Approximate values from a learned model for materials that may not exist (not first-principles results):

compound & theory & remark & εs \\
\hline
amorphous Al0.75B0.25OxNy (N/(N+O) = 0.24) & ML-r²SCAN & a learned potential made the glass & 8 \\